Compound & Symmetry & Method & Photovoltaic efficiency limit of a 0.5 μm film from direct optical transitions [%] \\
\hline
CuCrTe$_2$O$_8$ & C2/m, No. 12 & ML-r²SCAN+U shifted to the HSE06 gap & 14.0 \\
N$_{10}$H$_{22}$O$_2$ & P2$_1$/c, No. 14 & ML-r²SCAN+rVV10 shifted to the HSE06 gap & 0.0 \\
strontium manganese pyrophosphate (SrMnP$_2$O$_7$) & P-1, No. 2 & ML-r²SCAN+U shifted to the HSE06 gap & 0.0 \\
Na2Pt(OH)6 & C2/c & ML-r²SCAN+rVV10 shifted to the HSE06 gap & 0.0 \\
Ga$_2$NaRbH$_8$ & R-3, No. 148 & ML-r²SCAN shifted to the HSE06 gap & 0.1 \\
praseodymium scandium borate (PrSc$_3$(BO$_3$)$_4$) & C2/c, No. 15 & ML-r²SCAN shifted to the HSE06 gap & 0.0 \\
MgInF$_5$ & C2/c, No. 15 & ML-r²SCAN shifted to the HSE06 gap & 0.0 \\
samarium oxybromide (SmOBr) & P4/nmm, No. 129 & ML-r²SCAN+rVV10 shifted to the HSE06 gap & 0.0 \\
Hg2Mn2O7 & C2/c & ML-r²SCAN+U shifted to the HSE06 gap & 8.1 \\
PuPdNa$_4$O$_6$ & C2, No. 5 & ML-r²SCAN shifted to the HSE06 gap & 14.2 \\
AlScCu$_2$Sr$_2$O$_7$ & Ima2, No. 46 & ML-r²SCAN shifted to the HSE06 gap & 1.2 \\
UGd$_3$Rb$_9$I$_{20}$Br$_2$ & C2, No. 5 & ML-r²SCAN+rVV10 shifted to the HSE06 gap & 5.6 \\
C$_6$Cl$_2$O$_2$F$_4$ & P2$_1$/c, No. 14 & ML-r²SCAN+rVV10 shifted to the HSE06 gap & 0.1 \\
SnZr$_2$Na$_2$Se$_6$ & C2/m, No. 12 & ML-r²SCAN shifted to the HSE06 gap & 19.9 \\
Hg$_2$Ba$_4$B$_4$Se$_9$S$_3$ & C2/m, No. 12 & ML-r²SCAN shifted to the HSE06 gap & 5.4 \\
N16H14F2O3S & P1 & ML-r²SCAN+rVV10 shifted to the HSE06 gap & 0.0 \\
HgV$_4$SrCl$_{16}$O$_4$ & P-1, No. 2 & ML-r²SCAN+rVV10 shifted to the HSE06 gap & 6.7 \\
NF$_7$C & R3m, No. 160 & ML-r²SCAN+rVV10 shifted to the HSE06 gap & 0.1 \\
CaLi$_2$O$_2$ & Immm, No. 71 & ML-r²SCAN+U shifted to the HSE06 gap & 0.0 \\
Sc3Ni2AuSiSb2 & P212121 & ML-r²SCAN shifted to the HSE06 gap & 10.4 \\
Sr2Cu2YAlO7 & Ima2 & ML-r²SCAN shifted to the HSE06 gap & 1.5 \\
FeZn$_{10}$Mg$_3$Se$_2$S$_{12}$ & P3m1, No. 156 & ML-r²SCAN shifted to the HSE06 gap & 1.8 \\
SrLiCsCl$_4$ & P2$_1$/m, No. 11 & ML-r²SCAN+rVV10 shifted to the HSE06 gap & 0.0 \\
Pt2Br3Cl3 & Pm & ML-r²SCAN+U+rVV10 shifted to the HSE06 gap & 22.4 \\
NaLiPa2Tl4Se8 & C2/m & ML-r²SCAN shifted to the HSE06 gap + spin-orbit coupling & 15.7 \\
K3CeF7 & Cm & ML-r²SCAN shifted to the HSE06 gap & 0.0 \\
YGaPb2F10 & C2/c & ML-r²SCAN shifted to the HSE06 gap & 0.0 \\
V$_5$Ge$_2$O$_{16}$ & Pmmm, No. 47 & ML-r²SCAN+U shifted to the HSE06 gap & 13.7 \\
RbNdS$_2$O$_8$ & P-1, No. 2 & ML-r²SCAN shifted to the HSE06 gap & 0.0 \\
YAgSSe & P4/nmm, No. 129 & ML-r²SCAN shifted to the HSE06 gap + spin-orbit coupling & 16.0 \\
TcAs$_2$Cl$_7$F$_7$ & P-1, No. 2 & ML-r²SCAN+rVV10 shifted to the HSE06 gap & 0.6 \\
SrBa$_4$S$_5$ & Immm, No. 71 & ML-r²SCAN+rVV10 shifted to the HSE06 gap & 1.9 \\